Surrogate-model predictions

{"formula": "AlAs", "sg": "No. 216", "case": "diffusion of interstitial gold, zinc-blende, q = +1", "xc": "ML-estimated r²SCAN", "migration barrier [eV]": 0.44}